Crystal & Space group & System & Theory & Remark & Result \\
\hline
NbC(100)/single-layer InSe junction & - & - & ML-r2SCAN+rVV10 & - & Wad (unrelaxed) 0.5 J m-2 \\
Tc3WZr2 & R-3m & (10-14)-oriented surface & ML-DFT (r2SCAN) & - & specific surface energy 2.8 J m-2 \\
LuPO4 & I41/amd & - & ML-hybrid DFT (HSE06) & - & electronic contribution to the dielectric constant 3.0 \\
Os2NaO6 & P-1 & - & ML-DFT (r2SCAN) & - & bulk modulus B0 121 GPa \\
Ba2MgNi2O8·2H2O & P-1 & - & ML-r2SCAN+U & - & conduction-band effective mass 4 m_0 \\
Sn2MgSc2 & P4/mbm & - & ML-DFT (r2SCAN) & - & plasma frequency 2.6 eV \\
BL KSe & - & - & ML-r2SCAN+rVV10 & this method failed a lab check & energy per unit area required to separate the layers 0.26 J m-2 \\
CoPd2Ta2TiAs3 & Imm2 & - & ML-DFT (r2SCAN) & - & shear modulus of elasticity 72 GPa \\
CrTi11Pb12O35F & Fmm2 & - & ML-DFT (r2SCAN) & - & estimated Eg 1.4 eV \\
MoIrNbSe7 & C2/m & (001)-oriented surface & ML-r2SCAN+D4 & - & work function 5.4 eV \\
orthorhombic perovskite GdGaO3(100)/monoclinic Ga2Se3(010) interface & - & - & ML-r2SCAN+rVV10 with HSE06 band edges & 4f levels left out & valence band lineup (GdGaO3 measured from Ga2Se3) -2.8 eV \\
HgCsSiTe3 & C2/m & H on the Te site (H_{Te}) & ML-hybrid DFT (HSE06) & further charges may be stable & trap level Et − Ev (0/1-) 1.0 eV \\
Mn3FeSn2Ta6O24 & P1 & - & ML-hybrid DFT (HSE06) & - & estimated Eg 1.8 eV \\
TiAl3Ni2Sr5 & P-6m2 & - & ML-DFT (r2SCAN) & - & plasma frequency 2.2 eV \\
junction between NaSbO3 and BaSnxGe1−xO3 (x = 0.75) (substrate: SrTiO3(001)) & - & - & an ML model of a dielectric-dependent hybrid+SOC & this method failed a lab check & conduction band lineup (BaSn0.75Ge0.25O3 measured from NaSbO3) 0.0 eV \\
V2Ca2BaO8 & R-3m & - & ML-hybrid DFT (HSE06) & - & electronic contribution to the dielectric constant 3.6 \\
amorphous In65Mg20Sb15 oxide & - & - & ML-r2SCAN+rVV10 & a learned potential made the glass & Young's modulus 112 GPa \\
junction between KNbO3 and LaGaxIn1−xO3 (x = 0.5) (substrate: NaTaO3(001)) & - & - & an ML model of a dielectric-dependent hybrid+SOC & this method failed a lab check & valence band lineup (KNbO3 measured from LaGa0.5In0.5O3) -0.1 eV \\
cubic ZrN(100)/cubic PbS(100) stack & - & - & ML-r2SCAN+rVV10 & this method failed a lab check & work per unit area to separate the interface into two free surfaces 1.2 J m-2 \\
AuTiSb & Pnma & neutral Au vacancy (V_{Au}), Au-rich & ML-DFT (r2SCAN) & - & ΔEf 0.4 eV \\
Al8Zr5Nd5C2 & C2/m & - & ML-DFT (r2SCAN) & 4f levels left out & estimated Eg 0.0 eV \\
hexagonal WN(10-12) on hexagonal MoTe2(0001) & - & - & ML-r2SCAN+rVV10 with HSE06 band edges & this method failed a lab check & Schottky barrier to the conduction band 0.4 eV \\
CsNaSiF6 & Cm & - & ML-r2SCAN and HSE06 & - & εs 5.4 \\
amorphous Si70Ta30 oxynitride with 38% N & - & - & an ML model of a learned potential & - & mass per unit volume 4.3 g/cm3 \\